ML estimates for materials that may not exist:

Formula	Symmetry	Functional	Strongest infrared line's intensity [km/mol]
AlMgMnO4	#74	ML-r2SCAN and HSE06	1118
Rb7Te4Tl	#166	ML-DFT (r2SCAN)	286
La2CoCrO6	P21/c	ML-r2SCAN+U and HSE06	1200
Cd2GeSe8SiSr2	#146	ML-r2SCAN+rVV10 and r2SCAN	595